Machine-learning estimates, not calculations

Q: What does ML-HSE06 give for the nearest-neighbour configuration of a single Mg atom replacing Hf and one K atom in place of a host Hf atom in monoclinic HfO2?
A: The complex binding energy, K_Hf(0) + Mg_Hf(0) → K_Hf–Mg_Hf(0) is 1.7 eV.

Task: estimate the ML-predicted HSE06 result for a complex of a Mo_Ga substitution and interstitial Li in β-Ga2O3.
Answer: defect-pair binding energy for Mo_Ga(+3) + Li_i(+1) → Mo_Ga–Li_i(+4) -1.01 eV

Q: What does surrogate HSE06 give for the first-neighbour pair formed by the Ta-on-Zn substitution and substitutional Ba on the Ga site in InGaZnO4 (P2/m) (an ordered alloy)?
A: The binding energy (positive if they attract) (Ba_Ga(-1) + Ta_Zn(+3) → Ba_Ga–Ta_Zn(+2)) is 1.1 eV.